Approximate values: calculated results with some random noise added.

Note that the approximate HSE06 hybrid DFT highest transition-state energy among solute hops for migration of the Sc_Zn–V_Zn pair in ZnS (zinc monosulfide) (F-43m, #216, zinc-blende, q=-1) is about 0.69 eV.
For the complex formed by C on the Si site and O in an interstitial position in 4H-carborundum (P6_3mc, #186) (remark: C_Si–O_i(+1) can rearrange into a lower defect; C_Si–O_i can rearrange into a lower defect), we find the approximate r2SCAN meta-GGA charge-state transition level (+/0) referenced to the VBM to be about 0.0 eV.
The approximate HSE06 hybrid DFT pairing energy for p-type limit, E_F = E_v (positive if bound) for Si on Al's site next to Si on Al's site in rhombohedral LaAlO3 (R-3c) is 0.12 eV.
When interstitial lithium at the interface of Si0.5Ge0.5 grown on (001)-oriented germanium (1.55·10¹⁴ at./cm²) (remark: the alloy is an ordered stand-in) is treated with approximate r2SCAN meta-GGA, the partitioning energy (bulk Si0.5Ge0.5 minus bulk Ge) is about -0.27 eV.
For a Σ11(113) grain boundary in Ir with Si at interstitial site 1 and B at interstitial sites 2 and 3 (2-fold supercell), we find the approximate r2SCAN meta-GGA segregation energy normalised per defect to be -0.52 eV.
When a Mo (110)/Sr-terminated SrHfO3 (010) (orthorhombic perovskite type) stack is treated with approximate r2SCAN+rVV10 with HSE06 band edges, the n-type SBH is about 1.70 eV.
The approximate r2SCAN meta-GGA value of the work of separation W_sep without relaxation for HfSiO4 with a crystalline Hf metal gate (remark: a learned potential made the glass) is about 2.29 J/m².
The approximate r2SCAN meta-GGA result for the charge-state transition level (−/2−) referenced to the VBM of Ca on Zr's site next to a vacancy of O in monoclinic ZrO2 (P21/c) is about 4.2 eV.
Going by approximate r2SCAN+rVV10 with HSE06 band edges, the conduction band offset ΔE_c (positive if lower in the substrate) for GeS2 (001) [P2_1/c] on a C (111) [Fd-3m] substrate should be -1.6 eV.
Using approximate r2SCAN+rVV10 with HSE06 band edges, we find that the valence band offset ΔE_v (positive if lower in the substrate) for Cmcm Ta3N5(110) on Pnma BaI2(100) is about 1.1 eV.
For a system consisting of the complex formed by a Ca atom occupying a Zr lattice site and a La atom occupying a Zr lattice site in monoclinic zirconium(IV) oxide (remark: the host may rearrange around Ca_Zr–La_Zr(+2); the host may rearrange around Ca_Zr–La_Zr(0)), the approximate PBE0 charge-state transition level (2+/0) referenced to the VBM is 0.70 eV.
